BaI3 (No. 12), at 300 kelvin | ML-DFT-r2SCAN | heat-capacity-weighted anharmonic linewidth (% of frequency): 5.5
SrCu2Sn2RuS8 (No. 161), at 300 kelvin | ML-DFT-r2SCAN | heat-capacity-weighted anharmonic linewidth (% of frequency): 3.5
NiPd2Ti3(AsO4)6 (No. 146), at 300 kelvin | ML-r2SCAN+U | heat-capacity-weighted anharmonic linewidth (% of frequency): 2.8
Ca2GaMoO6 (No. 14), at 300 kelvin | ML-DFT-r2SCAN | heat-capacity-weighted anharmonic linewidth (% of frequency): 2.5
LiScO2 (P21/c), at 300 K | ML-DFT-r2SCAN | heat-capacity-weighted anharmonic linewidth (% of frequency): 3.0
SrMg(SO4)2 (No. 148), at 300 kelvin | ML-r2SCAN+U | heat-capacity-weighted anharmonic linewidth (% of frequency): 3.1
Ho2CuGa4O10 (No. 14), at 300 kelvin | ML-DFT-r2SCAN | heat-capacity-weighted anharmonic linewidth (% of frequency): 2.3
V(PtO3)2 (No. 14), at 300 kelvin | ML-DFT-r2SCAN | heat-capacity-weighted anharmonic linewidth (% of frequency): 0.8
KTh2Sb3 (No. 164), at 300 kelvin | ML-DFT-r2SCAN | heat-capacity-weighted anharmonic linewidth (% of frequency): 0.8
Ba2SnS2Se2 (P21/m), at 300 K | ML-r2SCAN+rVV10 | heat-capacity-weighted anharmonic linewidth (% of frequency): 5.0
InBi2AuO6 (No. 12), at 300 kelvin | ML-DFT-r2SCAN | heat-capacity-weighted anharmonic linewidth (% of frequency): 4.3
Cu2(AsO4)F (No. 11), at 300 kelvin | ML-DFT-r2SCAN | heat-capacity-weighted anharmonic linewidth (% of frequency): 3.6